film of CoSi on amorphous ZrO2, with 7 O/nm² at the interface / ML-r²SCAN (remark: a learned potential made the glass; this method failed a lab check) / EWF 4.4 eV
Si3Al on amorphous HfO2 / ML-r²SCAN (remark: a learned potential made the glass; this method failed a lab check) / EWF 3.5 eV
PtCo3Cr8S16 in #115 / ML-HSE06 / estimated electronic band gap 1.0 eV
Zr7TeMo7O30 (010) in #8 / ML-r²SCAN+rVV10 / surface energy 1.2 J m⁻²
Tl (0001)–HfSiO4 (100) (zircon type) interface / ML-r²SCAN+rVV10 with HSE06 band edges / Schottky barrier to the conduction band 2.1 eV
Sc4AlRh2 in #166 / ML-r²SCAN / formation enthalpy -0.7 eV atom⁻¹
LiBiGe3Te5 (100) in #8 / ML-r²SCAN / surface energy 0.2 J m⁻²
MgCuZn (201) in #115 / ML-r²SCAN / work function Φ 4.0 eV
ZrMg11Au (010) in #12 / an ML model of the study of adsorption in HSE06 (starting from r²SCAN's structures) / OH adsorption energy (HSE06) -1.8 eV
YGa2FeCu4O8 in P-3m1, (10-11) surface, from the bulk band edges / ML-HSE06 / ionization energy 5.1 eV
Ag6SeS2O12 in #121 / ML-r²SCANh / high-frequency dielectric constant 3.3
Al2Cd2As4Pd2S9 in Cc / ML-r²SCAN+rVV10 / estimated electronic band gap 1.0 eV
Bi4V2O11 (001) in #5 / ML-r²SCAN / ionization energy 6.6 eV
MgZn2Te3 in #44 / ML-r²SCAN+rVV10 / κL (avg., isotopically pure, 300 K, r2SCAN-BTE) 13 W/(m K)
Nb2Ir2GaSb in #122, C on the Sb site (C_Sb), in the growth regime where the defect forms most readily / ML-r²SCAN with HSE06 band edges (remark: further charges may be stable) / defect formation enthalpy with the Fermi energy at midgap 5.7 eV
In31AsO48 in #146 / ML-r²SCANh / estimated electronic band gap 1.4 eV
Zn3PBr2F in Pm, (010) surface / ML-r²SCAN / surface energy 0.2 J m⁻²
Mg2Sc4Ge3Te8S5 in #1 / ML-HSE06 / high-frequency dielectric constant 8
Si/Ge0.96875Sn0.03125 on Si0.5Ge0.5(110) / ML-HSE06 + spin-orbit coupling (remark: this method failed a lab check) / hole barrier from Si into Ge0.96875Sn0.03125 -0.9 eV
amorphous Al64P18Si12B6 oxide / ML-r²SCAN+rVV10 (remark: a learned potential made the glass) / gravimetric density 2.7 g/cm³
Zr6V18Si3GeSe32 in Amm2 / ML-r²SCAN+rVV10 / formation enthalpy -1.1 eV atom⁻¹
C5H9As2NaO6 in #2 / ML-r²SCAN+rVV10 / electron band mass 2.5 m_0
Zn3H20C23N12O14 in #148 / ML-r²SCAN+rVV10 / bulk modulus K 26 GPa
titanite-type CaAlTaO5, neutral Al vacancy (V_Al), Al-rich chemical potentials / ML-r²SCAN / ΔEf 11.7 eV
AgBiTeSe in P3m1 / ML-r²SCAN+rVV10, without spin-orbit coupling, over all directions / electron band mass 0.18 m_0
amorphous Sr57La23Se20 oxide / ML-r²SCAN (remark: a learned potential made the glass) / per-atom formation energy -2.8 eV atom⁻¹
single-layer SnSe2 on a MoSi2 (110) electrode / ML-r²SCAN+rVV10 with HSE06 band edges (remark: this method failed a lab check) / Schottky barrier to the conduction band 0.1 eV
interface between Ti3Pt5 and CdSe (000-1) / ML-r²SCAN with HSE06 band edges (remark: this method failed a lab check) / Schottky barrier to the conduction band 0.3 eV
Cs2La2Ta7Ti4Ag3O31 in Pm-3m / ML-r²SCAN+rVV10 / electron band mass 0.7 m_0
Hf3Al3C5 (0001)/MgV2O6 (001) interface / ML-r²SCAN+rVV10 with HSE06 band edges (remark: this method failed a lab check) / Schottky barrier to the conduction band 0.6 eV
Zr4AlB7 in Cmm2 / ML-r²SCAN / bulk modulus K 209 GPa
monolayer GeS on Ni(110) / ML-r²SCAN+rVV10 / unrelaxed work of adhesion 4.0 J m⁻²